Estimated by a model fitted to DFT

A vacancy of N next to a vacancy of N in wurtzite GaN [P63mc] was studied in estimated HSE06 (remark: shallow levels aren't counted), where its (2+/+) level relative to the valence band maximum equals 2.4 eV.